# Surrogate-model predictions for possibly hypothetical materials (not calculations)

With ML-r2SCAN, we obtain for BaHf on amorphous HfO2 with 2 O/nm² between them (remark: a learned potential made the glass; this method failed a lab check) an effective work function of 3.3 eV. With ML-r2SCAN, we obtain for the amorphous ZrO2–largely disordered AgRh interface, with 4.5 interfacial O atoms per nm² (remark: a learned potential made the glass; this method failed a lab check) an effective work function of 5.5 eV. Calculations on the amorphous ZrO2–largely disordered Zr3Pt interface with ML-r2SCAN (remark: a learned potential made the glass; this method failed a lab check) yield an effective work function of 3.6 eV. With ML-r2SCAN, we obtain for the amorphous ZrO2–Ta3Ru interface (remark: a learned potential made the glass; this method failed a lab check) an effective work function of 4.0 eV. With ML-r2SCAN, we obtain for TaMo on amorphous HfSiO4 with 4.5 O/nm² between them (remark: a learned potential made the glass; this method failed a lab check) an effective work function of 4.4 eV. Calculations on AgPt on amorphous SiO2 with ML-r2SCAN (remark: a learned potential made the glass; this method failed a lab check) yield an effective work function of 4.1 eV. With ML-r2SCAN, we obtain for the amorphous Al2O3–crystalline Zr3TiN4 interface, with 2 interfacial O atoms per nm² (remark: a learned potential made the glass; this method failed a lab check) an effective work function of 4.0 eV. Calculations on the amorphous ZrO2–crystalline MoZr interface with ML-r2SCAN (remark: a learned potential made the glass; this method failed a lab check) yield an effective work function of 3.6 eV. Calculations on the amorphous Al2O3–Pd3Ca interface with ML-r2SCAN (remark: a learned potential made the glass; this method failed a lab check) yield an effective work function of 4.1 eV. Calculations on the amorphous Al2O3–crystalline HfAlC2 interface, with 4.5 interfacial O atoms per nm² with ML-r2SCAN (remark: a learned potential made the glass; this method failed a lab check) yield an effective work function of 3.8 eV. With ML-r2SCAN, we obtain for the amorphous ZrO2–crystalline Ir3W interface (remark: a learned potential made the glass; this method failed a lab check) an effective work function of 4.7 eV. Calculations on the amorphous Al2O3–crystalline ZrAlC2 interface, with 7 interfacial O atoms per nm² with ML-r2SCAN (remark: a learned potential made the glass; this method failed a lab check) yield an effective work function of 4.7 eV. Calculations on Fe3Cr on amorphous ZrO2 with ML-r2SCAN (remark: a learned potential made the glass; this method failed a lab check) yield an effective work function of 4.2 eV. With ML-r2SCAN, we obtain for the amorphous SiO2–crystalline NbRu interface (remark: a learned potential made the glass; this method failed a lab check) an effective work function of 4.2 eV. With ML-r2SCAN, we obtain for the amorphous ZrO2–W3Zn interface (remark: a learned potential made the glass; this method failed a lab check) an effective work function of 4.0 eV. Calculations on the amorphous HfO2–crystalline ScAlN2 interface with ML-r2SCAN (remark: a learned potential made the glass; this method failed a lab check) yield an effective work function of 3.7 eV. With ML-r2SCAN, we obtain for the amorphous Al2O3–crystalline Au3TaN4 interface, with 2 interfacial O atoms per nm² (remark: a learned potential made the glass; this method failed a lab check) an effective work function of 4.8 eV. With ML-r2SCAN, we obtain for the amorphous Al2O3–Rh3Ir interface (remark: a learned potential made the glass; this method failed a lab check) an effective work function of 4.8 eV. With ML-r2SCAN, we obtain for the amorphous Al2O3–BeLa interface (remark: a learned potential made the glass; this method failed a lab check) an effective work function of 3.3 eV. Calculations on largely disordered LaRe on amorphous ZrO2 with ML-r2SCAN (remark: a learned potential made the glass; this method failed a lab check) yield an effective work function of 3.5 eV. Calculations on the amorphous ZrO2–P interface, with 7 interfacial O atoms per nm² with ML-r2SCAN (remark: a learned potential made the glass; this method failed a lab check) yield an effective work function of 4.4 eV. Calculations on the amorphous HfSiO4–Hf3Si interface, with 2 interfacial O atoms per nm² with ML-r2SCAN (remark: a learned potential made the glass; this method failed a lab check) yield an effective work function of 3.9 eV. With ML-r2SCAN, we obtain for the amorphous Al2O3–crystalline NbRu interface, with 7 interfacial O atoms per nm² (remark: a learned potential made the glass; this method failed a lab check) an effective work function of 4.7 eV. With ML-r2SCAN, we obtain for the amorphous SiO2–Tl3In interface (remark: a learned potential made the glass; this method failed a lab check) an effective work function of 3.7 eV.